Neural-network predictions for possibly hypothetical materials:

ML-r²SCAN gives SnCdS2 [Cm] (at a temperature of 300 K) a median lifetime (heat carriers) of 13.2 ps.

ML-r2SCAN+U gives CrCoF6 [R-3] (at a temperature of 300 K) a median lifetime (heat carriers) of 7.5 ps.

ML-r²SCAN predicts that Cd4OF6 [P42/nmc] (at a temperature of 300 K) has a median lifetime (heat carriers) of 12.2 ps.

ML-r2SCAN+rVV10 gives Sr2ScGaS5 [Cmc21] (at 300 K) a median lifetime (heat carriers) of 9.1 ps.